Estimates for ideal, clean interfaces

Q: What does ML-predicted r2SCAN+rVV10 give for LaGa₂(10-12) deposited on tetragonal YSi₂(103)?
A: The work of separation is 1.71 J/m².

Q: What does ML-predicted r2SCAN+rVV10 give for P63/mmc Zr(10-10) on Fm-3m LaSb(100)?
A: The work of separation is 2.02 J/m².

Task: estimate the ML-predicted r2SCAN+rVV10 result for As(0001) deposited on MoP(10-11).
Answer: work of separation 1.59 J/m²

Q: What does ML-predicted r2SCAN+rVV10 give for monoclinic MoO₂(010) deposited on InSbS₃(001) (remark: this method failed a lab check: work of separation)?
A: The work of separation is 0.25 J/m².

Q: What does ML-predicted r2SCAN+rVV10 give for P63/mmc Pm(0001) on Pnma CuSbS2(001) (remark: this method failed a lab check: work of separation)?
A: The work of separation is 3.19 J/m².

Q: What does ML-predicted r2SCAN+rVV10 give for PmPo(100) deposited on NbAs(101)?
A: The work of separation is 1.64 J/m².

Task: estimate the ML-predicted r2SCAN+rVV10 result for Pt₂Si₃(10-10) deposited on Sb₂Se₃(100) (remark: this method failed a lab check: work of separation).
Answer: work of separation 0.77 J/m²

Q: What does ML-predicted r2SCAN+rVV10 give for TiRu(100) deposited on Ni₃P(100)?
A: The work of separation is 5.15 J/m².

Task: estimate the ML-predicted r2SCAN+rVV10 result for Ti₃InN(110) deposited on cubic GeTe(110) (remark: this method failed a lab check: work of separation).
Answer: work of separation 3.17 J/m²

Task: estimate the ML-predicted r2SCAN+rVV10 result for P63/mmc Ta2GaC(0001) on Cmce P(010) (remark: this method failed a lab check: work of separation).
Answer: work of separation 2.95 J/m²

Q: What does ML-predicted r2SCAN+rVV10 give for Fd-3m YIr2(100) on Im-3 IrAs3(100) (remark: this method failed a lab check: work of separation)?
A: The work of separation is 2.89 J/m².

Task: estimate the ML-predicted r2SCAN+rVV10 result for PtGe(001) deposited on TaRu(110).
Answer: work of separation 3.63 J/m²

Q: What does ML-predicted r2SCAN+rVV10 give for Zr₅Si₃(10-10) deposited on Ti₂O₃(01-12)?
A: The work of separation is 2.66 J/m².

Q: What does ML-predicted r2SCAN+rVV10 give for Fm-3m Pt(100) on P63/mmc CrSb(10-10)?
A: The work of separation is 3.49 J/m².

Q: What does ML-predicted r2SCAN+rVV10 give for PbI₂(0001) [4H polytype] deposited on Ag₂BaGeS₄(100)?
A: The work of separation is 0.2 J/m².

Task: estimate the ML-predicted r2SCAN+rVV10 result for Mg(0001) deposited on In(110).
Answer: work of separation 1.13 J/m²

Task: estimate the ML-predicted r2SCAN+rVV10 result for Fm-3m Cu(100) on Pm-3m SrZrO3(100) (remark: this method failed a lab check: work of separation).
Answer: work of separation 1.39 J/m²

Task: estimate the ML-predicted r2SCAN+rVV10 result for Fm-3m ScB12(100) on R-3m CaCN2(01-12) (remark: this method failed a lab check: work of separation).
Answer: work of separation 1.14 J/m²

Q: What does ML-predicted r2SCAN+rVV10 give for P63/mmc Pm(0001) on P63/mmc Ru(0001)?
A: The work of separation is 3.88 J/m².

Q: What does ML-predicted r2SCAN+rVV10 give for P31c Ge3N4(10-10) on Fm-3m RbF(100)?
A: The work of separation is 1.04 J/m².

Task: estimate the ML-predicted r2SCAN+rVV10 result for FeRh(111) deposited on tetragonal HfO₂(100) (remark: this method failed a lab check: work of separation).
Answer: work of separation 2.12 J/m²

Task: estimate the ML-predicted r2SCAN+rVV10 result for Sn-ended CaSnO₃(010) covered by Cu(001) (remark: this method failed a lab check: a work of adhesion's change between two substrates).
Answer: work of separation 1.71 J/m²

Q: What does ML-predicted r2SCAN+rVV10 give for PtTe₂(0001) deposited on Cu₂SnTe₃(010)?
A: The work of separation is 0.32 J/m².

Q: What does ML-predicted r2SCAN+rVV10 give for Pm-3m YbHg(100) on P63/mmc Hf(10-11)?
A: The work of separation is 2.64 J/m².

Q: What does ML-predicted r2SCAN+rVV10 give for InGaO₃(0001) deposited on SiS₂(100)?
A: The work of separation is 0.16 J/m².

Task: estimate the ML-predicted r2SCAN+rVV10 result for V₂C(110) covered by Zn(0001) (remark: this method has passed no lab check, and failed one on pairs that react).
Answer: work of separation 3.14 J/m²

Q: What does ML-predicted r2SCAN+rVV10 give for Pt₃Ge(101) deposited on Pt(100)?
A: The work of separation is 3.72 J/m².

Q: What does ML-predicted r2SCAN+rVV10 give for P4mm PbTiO3(210) on R-3m Cs2O(10-14)?
A: The work of separation is 1.69 J/m².

Q: What does ML-predicted r2SCAN+rVV10 give for MgSiAs₂(001) deposited on SiSe₂(110)?
A: The work of separation is 0.34 J/m².

Q: What does ML-predicted r2SCAN+rVV10 give for V(110) deposited on CdCl₂(0001) (remark: this method failed a lab check: work of separation)?
A: The work of separation is 1.82 J/m².

Q: What does ML-predicted r2SCAN+rVV10 give for NbRh₃(110) deposited on NiGe(101)?
A: The work of separation is 4.11 J/m².

Q: What does ML-predicted r2SCAN+rVV10 give for TiAl₃(001) deposited on Ta(110)?
A: The work of separation is 4.67 J/m².